Estimates, from a fitted model

LiDySi has an ML-estimated average atomic volume of 19.7 Å³.